Surrogate-model predictions

{"formula": "SiC", "case": "diffusing Hf interstitials [+1], 4H", "xc": "estimated HSE06", "rate-limiting migration barrier [eV]": 2.19}
{"formula": "polar orthorhombic HfO2", "case": "single Si atom replacing O directly beside substitutional Lu on the Hf site", "xc": "ML-HSE06", "Fermi-level-dependent binding energy at mid-gap [eV]": 0.48}
{"formula": "Al2O3", "case": "Se_i^+2, θ-phase", "xc": "surrogate HSE06", "migration barrier [eV]": 0.75}